Rough figures, taken from calculations and perturbed at random

approximate HSE run on gallium phosphide (GaP), complex of a magnesium-for-gallium substitution and a cadmium-for-gallium substitution finished: binding energy (positive if they attract) (Cd_Ga(-1) + Mg_Ga(-1) → Cd_Ga–Mg_Ga(-2)) = -1.25 eV